Estimates for ideal, clean interfaces

According to ML-estimated r²SCAN+rVV10, a film of cubic GeTe(100) on trigonal Te(10-10) has a work of separation of 0.33 J/m^2.

According to ML-estimated r²SCAN+rVV10, a film of tetragonal Nb5Se4(110) on cubic Mo3Si(100) has a work of separation of 2.19 J/m^2.

According to ML-estimated r²SCAN+rVV10, a film of hexagonal NiAs(10-11) on monoclinic Nb6C5(021) has a work of separation of 3.02 J/m^2.

According to ML-estimated r²SCAN+rVV10, a film of orthorhombic YGe3(010) on orthorhombic BaZnOS(010) (remark: this method failed a lab check: work of separation) has a work of separation of 0.93 J/m^2.

At the ML-estimated r²SCAN+rVV10 level, Ni(001) on top of β-NaFeO2-type LiGaO2(100) (remark: this method failed a lab check: a work of adhesion's change between two substrates) shows a work of separation of 2.2 J/m^2.

According to ML-estimated r²SCAN+rVV10, Ce(111) on top of C(0001) (graphite type) (remark: this method failed its lab check) has a work of separation of 0.6 J/m^2.

At the ML-estimated r²SCAN+rVV10 level, a film of B2 YAg(100) on orthorhombic YSi(010) shows a work of separation of 1.81 J/m^2.

According to ML-estimated r²SCAN+rVV10, a film of monoclinic TaAs2(20-1) on cubic Mo3Si(110) has a work of separation of 3.47 J/m^2.